SrGeON (Pmc21) by ML-r2SCAN => mh* (∥ c) 0.68 m_e